Within ML-DFT (r2SCAN), LiSi2N3 (space group Imm2) is found to have a modulus of rigidity of 126 GPa.
Within ML-r²SCAN+U, Mg₂Fe₂O₅ (space group #46) is found to have a modulus of rigidity of 70 GPa.
SrSc₂Pt₉ (space group #98) was studied in ML-DFT (r2SCAN), where its modulus of rigidity equals 69 GPa.
Within ML-r²SCAN+rVV10, La₂IrGe₃ (space group #69) is found to have a modulus of rigidity of 54 GPa.
V₆WAl (space group #200) was studied in ML-DFT (r2SCAN), where its modulus of rigidity equals 69 GPa.
Within ML-r²SCAN+U+rVV10, Li₅Fe₂O₁₀ (space group #2) is found to have a modulus of rigidity of 30 GPa.
Within ML-DFT (r2SCAN), HfFe7Cu24 (space group I4/mmm) is found to have a modulus of rigidity of 55 GPa.
ordered Rb₁.₅K₁.₅Ba₂NbO₆ (space group #12) was studied in ML-r²SCAN+rVV10, where its modulus of rigidity equals 28 GPa.